Estimated by a model fitted to DFT

| compound | space group | case | method | result |
|---|---|---|---|---|
| α-Al2O3 | - | Te in place of one O atom paired with Zn replacing an Al atom | ML-HSE06 | reaction energy gain for Te_O(+3) + Zn_Al(0) → Te_O–Zn_Al(+3) 2.56 eV |
| InGaZnO4 | P2/m | one F atom in place of a host O atom adjacent to substitutional Y on the Zn site, an ordered alloy | ML-estimated HSE06 | charge-neutral pair binding energy -0.27 eV |
| alpha-quartz O$_{2}$Si | - | complex formed by a vanadium interstitial defect and an aluminum-for-silicon substitution | ML-predicted HSE06 | E$_{bind}$ ((Al$_{\mathrm{Si}}$-vanadium$_{\mathrm{i}}$)$^{0}$ formed from Al$_{\mathrm{Si}}^{-1}$ + vanadium$_{\mathrm{i}}^{+1}$, positive means attraction) 1.39 eV |
| alpha-CaF2 | - | Al substituting for Ca paired with Mg at a Ca site | ML-estimated HSE06 | energy lowering upon pairing, Al_Ca(0) + Mg_Ca(0) → Al_Ca–Mg_Ca(0) 0.32 eV |
| monoclinic ZrO2 | - | nearest-neighbor pair of a Fe interstitial and an In atom occupying a Zr site | ML-HSE06 | binding energy for E_F pinned at mid-gap 0.45 eV |
| c-Si | - | Cr_i-Fe_i pair | surrogate HSE06 | binding energy (positive if they attract) (Fermi level at mid-gap) 0.28 eV |
| cubic Sc2O3 | Ia-3 | nearest-neighbour pair of Ga at a site normally held by Sc and an extra Mn atom between lattice sites | ML-HSE06 | energy released by the reaction Ga_Sc(-1) + Mn_i(-1) → Ga_Sc–Mn_i(-2) 0.83 eV |
| wurtzite GaN | - | 1NN complex of an interstitial Ga atom with an extra Li atom between lattice sites | ML-HSE06 | binding energy (positive if they attract) (Fermi level at the valence band's top) -1.02 eV |